Machine-learning estimates for known or invented materials (not simulated directly):

Crystal & Symmetry & System & Method & Remark & Result \\
\hline
K3ScSb2Se6 & C2/m & - & ML-r²SCAN and r²SCAN+rVV10 & - & electronic permittivity 8.4 \\
MoGe$_4$O$_4$F$_6$ & P$\bar{1}$ & - & ML-r²SCAN+U+rVV10 & - & shear modulus 15.8 GPa \\
TiSe$_2$/single-layer ZrSe$_2$ contact & - & - & ML-r²SCAN+rVV10 with HSE06 band edges & this method failed a lab check & electron barrier 0.54 eV \\
(SiO$_2$)$_{0.691}$(BaO)$_{0.262}$(Al$_2$O$_3$)$_{0.047}$ glass & - & - & ML-r²SCAN with HSE06's shift & a learned potential made the glass; this method failed a lab check & predicted Tauc gap 6.33 eV \\
C$_{30}$H$_{26}$F$_8$N$_4$O$_2$ & P$\bar{1}$ & - & ML-r²SCAN+rVV10 & - & hole mass 10.9 m_e \\
Hf2NiIr3Si4 & P-4m2 & (001) surface & ML-r2SCAN & - & surface energy 2.09 J/m2 \\
Fe$_3$Ni$_3$O$_8$ & P$\bar{3}$ & - & ML-r²SCAN+U & - & predicted band gap 0.19 eV \\
Sc (10$\bar{1}$0)/single-layer h-BN contact & - & - & ML-r²SCAN+rVV10 with HSE06 band edges & this method failed a lab check & electron barrier 1.56 eV \\
Li$_3$GaAs$_2$ & Ibam & O substituting for As & ML-HSE06 & further charges may be stable & transition level above valence band (0/-1) 0.81 eV \\
K$_2$CoS$_2$ & Ibam & - & ML-HSE06 & - & electronic permittivity 3.70 \\
FeSbO4 & I-4m2 & neutral Sb vacancy, Sb-rich & ML-r2SCAN & - & formation energy 10.06 eV \\
Li$_3$SiSe$_3$ & P1 & - & ML-r²SCAN+rVV10 & - & formation energy -1.10 eV/atom \\
YHf$_{16}$Ga$_{14}$N$_8$ & Imm2 & - & ML-PBEsol & - & predicted band gap 0.00 eV \\
Hf$_2$GeN$_4$ & Pba2 & - & ML-r2SCAN & - & mean linear thermal expansion at 300 K 5.9 ppm/K \\
Ba$_2$Y$_2$PF$_{15}$ & P$\bar{1}$ & - & ML-r2SCAN & - & predicted band gap 7.44 eV \\
amorphous Al40As39Sr21 oxynitride with 25% N & - & - & ML-r2SCAN & a learned potential made the glass & predicted gap with tail states 2.96 eV \\